# Approximate values from a learned model for materials that may not exist (not simulated directly)

When YCa2Sr3Te6 in C2/m is calculated with ML-r2SCAN+rVV10, the estimated E_g is 0.00 eV.